ML-r²SCAN gives Ba2Pd3Ir5 (#160) a volume per atom of 19.9 Å³/atom. ML-r²SCAN gives Ba2MnHfO6 (#160) a density of 7.47 g cm⁻³. ML-HSE gives K4Ca2SnGe (#38) a predicted smallest direct gap of 0.63 eV. ML-r²SCAN predicts that the neutral point defect V(Ag) in Ba10Sr2Mg18AgSn (#74) has a vacancy-induced change in total magnetic moment of 0.005 μ_B. ML-r²SCAN predicts that HfZrTaPd (F-43m) has a resistivity–mean free path product (ρλ) of 10.6 ×10⁻¹⁶ Ω m². ML-r2SCAN+U predicts that RbVO(PO4) (#19) has an E of 44.3 GPa. ML-r2SCAN+U predicts that Co2CrS3(WS4) (Cm) has a logarithmic derivative of the magnetic moment with respect to volume of 0.92. ML-r2SCAN+rVV10 gives Ca4SeS3 (Cmmm) (at 300 K) a lattice thermal diffusivity of 7.0 mm²/s. ML-r²SCAN gives SiPd2Al10 (#63) a DOS at E_F of 0.328 per eV per atom. ML-r2SCAN+rVV10 gives Rb3InBi2 (#72) a SOC-corrected cohesive energy of 1.96 eV/atom. ML-r²SCAN predicts that Ti2FeCoNi2Ge3 (P-4m2) has a Θ_D of 460 K. ML-r²SCAN predicts that SrNi2P2 (#139) has a Fermi-surface rms average of v_F of 5.21 ×10⁵ m/s.